compound, method, remark, static dielectric constant ε_0
a-SiPLaCaOx (Si:P:La:Ca = 75:11:9:5), ML-r²SCAN, a learned potential made the glass, 5.55